Estimates from a network trained on simulations for possibly hypothetical materials (not first-principles results).

Task: estimate the ML-r²SCAN result for amorphous Al66La21Y7Hf6 oxynitride with 48% N (remark: a learned potential made the glass).
Answer: static k value 15.4

Task: estimate the ML-r²SCAN result for non-crystalline Si0.51Al0.49O0.54N0.81 (remark: a learned potential made the glass).
Answer: static k value 8.7

Task: estimate the ML-r²SCAN result for non-crystalline 91.9ZrO2-8.1Ga2O3 (mol%) (remark: a learned potential made the glass).
Answer: static k value 22.2

Task: estimate the ML-r²SCAN result for amorphous Ti59Nb41 oxide (remark: a learned potential made the glass).
Answer: static k value 28.7

Task: estimate the ML-r²SCAN result for non-crystalline 86.3ZnO-6.6In2O3-2.7Ga2O3-4.4SnO2 (mol%) (remark: a learned potential made the glass).
Answer: static k value 13.1

Task: estimate the ML-r²SCAN result for amorphous Si72P19B9 oxide (remark: a learned potential made the glass).
Answer: static k value 3.95

Task: estimate the ML-r²SCAN result for non-crystalline 70.1SiO2-10.3Al2O3-14.9ZrO2-4.6Y2O3 (mol%) (remark: a learned potential made the glass).
Answer: static k value 6.72

Q: What does ML-r²SCAN give for amorphous Si63P28Zr6Li3 oxide (remark: a learned potential made the glass)?
A: The static k value is 4.60.